Approximate values: calculated results with some random noise added.

[approximate r2SCAN meta-GGA] The highest saddle-point energy for solute jumps for vacancy-assisted diffusion of substitutional Be on Zn sites in ZnO (-2 charge state) is about 1.82 eV.
For the highest saddle-point energy for solute jumps for As migration by the vacancy mechanism in NiSi2 (Fm-3m, fluorite-type, on Si's site, paired with a vacancy of Si), the approximate r2SCAN meta-GGA value is 1.1 eV.
Going by approximate r2SCAN meta-GGA, the highest saddle-point energy for solute jumps for vacancy-assisted diffusion of substitutional Se on P sites in InP (+2 charge state) (remark: The guest and the vacancy have formal charges of one sign, so they may repel, and be kept together only by the definition) should be 2.70 eV.
The highest saddle-point energy for solute jumps for vacancy-assisted diffusion of substitutional S on N sites in hexagonal BN (+2 charge state) (remark: The guest and the vacancy have formal charges of one sign, so they may repel, and be kept together only by the definition; At the highest saddle the closed shell isn't the lowest electronic state), according to approximate HSE06 hybrid DFT, is about 4.2 eV.
[approximate HSE06 hybrid DFT] The highest saddle-point energy for solute jumps for vacancy-assisted diffusion of substitutional Si on Zn sites in ZnTe (neutral) is about 2.06 eV.
For vacancy-assisted diffusion of substitutional Ge on Y sites in bixbyite Y$_{2}$O$_{3}$ (-2 charge state), the highest saddle-point energy for solute jumps expected from approximate HSE06 hybrid DFT is 2.4 eV.
With approximate r2SCAN meta-GGA, the highest saddle-point energy for solute jumps for vacancy-assisted diffusion of substitutional C on N sites in WC-type TaN is about 3.9 eV.
Next is Sn migration by the vacancy mechanism in ZnO (P63mc, wurtzite, on Zn's site, paired with a vacancy of Zn, charge 0), where approximate HSE06 hybrid DFT puts the highest saddle-point energy for solute jumps at 1.29 eV.
Note on vacancy-assisted diffusion of substitutional La on In sites in bixbyite In$_{2}$O$_{3}$ (-3 charge state): highest saddle-point energy for solute jumps with approximate r2SCAN meta-GGA is about 2.2 eV.
For the highest saddle-point energy for solute jumps for Mg migration by the vacancy mechanism in La2O3 (P-3m1, hexagonal, on La's site, paired with a vacancy of La, charge -4) (remark: The guest and the vacancy have formal charges of one sign, so they may repel, and be kept together only by the definition), the approximate r2SCAN meta-GGA value is about 1.14 eV.
This section concerns vacancy-assisted diffusion of substitutional C on O sites in β-Ga$_{2}$O$_{3}$ (neutral), whose highest saddle-point energy for solute jumps in approximate r2SCAN meta-GGA is about 2.06 eV.
[approximate r2SCAN meta-GGA] The highest saddle-point energy for solute jumps for vacancy-assisted diffusion of substitutional Hf on Al sites in θ-Al$_{2}$O$_{3}$ (-2 charge state) is 2.65 eV.
The short answer is that the approximate r2SCAN meta-GGA highest saddle-point energy for solute jumps for vacancy-assisted diffusion of substitutional N on O sites in α-quartz SiO$_{2}$ (+1 charge state) (remark: r2SCAN's barrier changed by -0.33 eV from the smaller supercell to the larger, so it may not be converged in the cell's size; In r2SCAN a form with the empty site further from the guest, or the host further rearranged, lies up to 1.1 eV below the lowest compact form; The r2SCAN search in 72 sites also met a path whose top is at only about 3.4 eV) is about 3.88 eV.
With the approximate r2SCAN meta-GGA functional, the highest saddle-point energy for solute jumps for vacancy-assisted diffusion of substitutional Sn on Ag sites in Ag works out to 0.70 eV.
System: Cd migration by the vacancy mechanism in BeO (P63mc, wurtzite, on Be's site, paired with a vacancy of Be, charge -2); functional: approximate r2SCAN meta-GGA; highest saddle-point energy for solute jumps: about 0.47 eV.
